Output of a DFT surrogate for known or invented materials (not calculations)

* CdSe₀.₉₃₇₅S₀.₀₆₂₅–Mg₀.₆₂₅Cd₀.₃₇₅Se heterointerface, (110) orientation, at the in-plane lattice constant of MgSe: ML-HSE06 + SOC estimated Eg(second layer) 2.57 eV
* Al0.875Ga0.125N/Mg0.0625Cd0.25Zn0.6875O on ZnO(10−10): ML-HSE06 + SOC estimated Eg(second layer) 2.11 eV
* Al₀.₉₃₇₅In₀.₀₆₂₅As–AlAs heterointerface, (001) orientation, at the in-plane lattice constant of Al₀.₈₇₅Ga₀.₁₂₅As: ML-HSE06 + SOC estimated Eg(second layer) 1.99 eV
* Si–ZnTe₀.₉₃₇₅Se₀.₀₆₂₅ heterointerface, (110) orientation, at the in-plane lattice constant of GaSb: ML-HSE06 + SOC estimated Eg(second layer) 1.79 eV